Machine-learning estimates for known or invented materials.

ML-DFT (r2SCAN) run on monoclinic NaLiGe2O5 (No. 4) finished: elastic modulus (E) = 84 GPa
ML-DFT (r2SCAN) run on monoclinic CaMg9Al3 (No. 12) finished: elastic modulus (E) = 70 GPa
ML-DFT (r2SCAN) run on Pt2TcAl3 (P63/mmc) finished: elastic modulus (E) = 229 GPa
ML-DFT (r2SCAN) run on Mg2Zr3Zn2 (I4/mmm) finished: elastic modulus (E) = 98 GPa